ML-r²SCAN gives Sc4GeRh5 (P4/mmm) an average imaginary part of the interband relative permittivity (800–2500 nm) of 40.

ML-r²SCAN gives Pd6Ag5Sb (Immm) an average imaginary part of the interband relative permittivity (800–2500 nm) of 34.

ML-r²SCAN predicts that BaAgHf2Sc (I4/mmm) has an average imaginary part of the interband relative permittivity (800–2500 nm) of 32.

ML-r²SCAN gives Ca5Al4 (C2/m) an average imaginary part of the interband relative permittivity (800–2500 nm) of 29.